crystal, space group, case, method, remark, result
K3AlAs2, P-1, "interstitial H, in the growth that favours it most", ML-r²SCAN+rVV10 with HSE06 band edges, further charges may be stable, defect formation energy at mid-gap 0.8 eV
SrTeSe2, P1, "Br on Se's site, in the growth that favours it most", ML-r²SCAN+rVV10 with HSE06 band edges, further charges may be stable, defect formation energy at mid-gap 0.8 eV
hexagonal Ba1 O9 Si3 Zr1, P-6c2, "Zr(Si), in the growth that favours it most", ML-r²SCAN with HSE06 band edges, further charges may be stable, defect formation energy at mid-gap 1.8 eV
orthorhombic Mg16 S15 Sb1, Fmm2, "Vac(S), in the growth that favours it most", ML-r²SCAN with HSE06 band edges, further charges may be stable, defect formation energy at mid-gap 2.1 eV
tetragonal Ca1 Se2 Sr1, P4/nmm, "Er(Ca), in the growth that favours it most", ML-r²SCAN+rVV10 with HSE06 band edges, further charges may be stable, defect formation energy at mid-gap -1.0 eV
ScVO4, I41/amd, "V vacancy, in the growth that favours it most", ML-r²SCAN with HSE06 band edges, further charges may be stable, defect formation energy at mid-gap 5.9 eV
hexagonal Ca1 Hf1 N2, P6_3/mmc, "Nb(Hf), in the growth that favours it most", ML-r²SCAN with HSE06 band edges, further charges may be stable, defect formation energy at mid-gap 0.3 eV
tetragonal Ca2 Ge7 S16, P-4b2, "La(Ca), in the growth that favours it most", ML-r²SCAN with HSE06 band edges, further charges may be stable, defect formation energy at mid-gap 0.3 eV
tetragonal Cu2 Ge1 S4 Zn1, I-42m, Mn(Cu), "an ML model of the study of a defect (r²SCAN, against HSE06's band edges)", further charges may be stable, defect formation energy at mid-gap under the most favorable growth conditions 0.6 eV
rhombohedral Bi2 S1 Se2, R3m, "P(Bi), in the growth that favours it most", ML-r²SCAN+rVV10 with HSE06 band edges, further charges may be stable, defect formation energy at mid-gap 0.5 eV
orthorhombic O2 Ti1, Pbca, H(i), "an ML model of the study of a defect (r²SCAN, against HSE06's band edges)", further charges may be stable, defect formation energy at mid-gap under the most favorable growth conditions -0.4 eV
HgBe4TeSe3, P3m1, "Be on Se's site, in the growth that favours it most", ML-r²SCAN with HSE06 band edges, further charges may be stable, defect formation energy at mid-gap 3.1 eV
monoclinic Bi3 La1 Se6, P2_1/m, "N(Se), in the growth that favours it most", ML-r²SCAN+rVV10 with HSE06 band edges, further charges may be stable, defect formation energy at mid-gap 2.6 eV
tetragonal Be4 Hg1 Te5, I-4, Na(i), "an ML model of the study of a defect (r²SCAN+rVV10, against HSE06's band edges)", further charges may be stable, defect formation energy at mid-gap under the most favorable growth conditions 2.1 eV
monoclinic B2 Ba2 Mg1 S6, C2/m, "Vac(Ba), in the growth that favours it most", ML-r²SCAN with HSE06 band edges, further charges may be stable, defect formation energy at mid-gap 0.6 eV
rhombohedral Al1 In3 O6, R-3, H(i), "an ML model of the study of a defect (r²SCAN, against HSE06's band edges)", further charges may be stable, defect formation energy at mid-gap under the most favorable growth conditions 0.1 eV
monoclinic Mg1 Mo1 O4, P2/c, "Sc(Mg), in the growth that favours it most", ML-r²SCAN with HSE06 band edges, further charges may be stable, defect formation energy at mid-gap -0.9 eV
enargite-type Cu3PSe4, -, O(i), "an ML model of the study of a defect (r²SCAN, against HSE06's band edges)", further charges may be stable, defect formation energy at mid-gap under the most favorable growth conditions 2.1 eV
monoclinic Ag2 In2 S5 Zn1, Cm, Se(i), "an ML model of the study of a defect (r²SCAN, against HSE06's band edges)", further charges may be stable, defect formation energy at mid-gap under the most favorable growth conditions 1.8 eV
trigonal Ge3 S14 Y6, P3, N(i), "an ML model of the study of a defect (r²SCAN, against HSE06's band edges)", further charges may be stable, defect formation energy at mid-gap under the most favorable growth conditions 2.5 eV
cubic Li2 O3 Si1, I-43m, "Cl(O), in the growth that favours it most", ML-r²SCAN with HSE06 band edges, further charges may be stable, defect formation energy at mid-gap 1.6 eV
monoclinic O1 S2 Y2, P2_1/c, "F(S), in the growth that favours it most", ML-r²SCAN with HSE06 band edges, further charges may be stable, defect formation energy at mid-gap 0.1 eV
monoclinic As1 La1 O4, P2_1/c, "N(O), in the growth that favours it most", ML-r²SCAN with HSE06 band edges, further charges may be stable, defect formation energy at mid-gap 3.0 eV
TiPtGe, F-43m, "Al on Ge's site, in the growth that favours it most", ML-r²SCAN with HSE06 band edges, further charges may be stable, defect formation energy at mid-gap -0.2 eV